Estimates, from a fitted model

# ML-estimated mean atomic volume [Å³/atom]; ML-estimated melting point [K]; ML-estimated total thermal conductivity [W/(m K)]; ML-estimated formation enthalpy [eV/atom]; ML-estimated shear modulus [GPa]
Cs3Hf2I9 42.6 1000 0.372 -1.44 6.7
AgRe4GdK8O20 17.41 1100 1.03 -2.04 15.5
I4/mcm Sr0.9955Pr0.003Ti0.76Zr0.24O3 12.34 2200 4.11 -3.50 98
tin cobalt sulfide (SnCo2S4) 17.27 1300 2.99 -0.52 44.4
P21/c FeClO2F4 14.06 430 1.78 -1.37 11.4
lithium erbium arsenide (LiErAs2) 19.17 1500 11.8 -1.08 38.6
Ag2NiH24N6Br4Cl6 12.82 510 0.89 -0.58 7.9
SbS0.25NCl8O0.75 26.5 280 0.82 -0.48 4.37
manganese indium nitride (Mn4In2N) 14.42 1200 3.96 -0.20 53
thallium indium selenide (Tl3InSe3) 29.5 770 0.357 -0.46 10.6
PAu 20.2 970 4.75 -0.08 24.1
CuP2PbS7 21.9 910 0.96 -0.36 15.7
lanthanum platinum ruthenium oxide (La2PtRuO6) 12.95 1900 2.99 -2.41 51
Tb5Ge3O13 14.09 2100 3.43 -3.19 51
yttrium silver fluoride (YAgF4) 13.87 1200 1.60 -3.32 29.2
Zn4P6N12S 11.86 1600 11.1 -0.70 84